Q: What does ML-r2SCAN with HSE06 band edges give for V_{Zn} in ZnSiP₃ in Pnma (growth conditions most conducive to defect formation) (remark: further charges may be stable)?
A: The E_form (E_F at midgap) is 0.94 eV.

Q: What does ML-HSE06 give for the strontium copper titanium oxide Sr₂CuTi₂O₇ in P4̄2₁m?
A: The predicted VBM–CBM gap is 3.26 eV.

Task: estimate the ML-r2SCAN with HSE06 band edges result for the Zr₅Si₃/GaN(101̄0) metal-semiconductor junction (remark: this method failed a lab check).
Answer: barrier height Φ_Bn 0.80 eV

Q: What does ML-r2SCAN+rVV10 give for the Rh(001)/ζ-Fe2N-structured Mo₂C(110) interface (remark: this method failed a lab check)?
A: The work of interfacial separation per unit area is 4.96 J/m^2.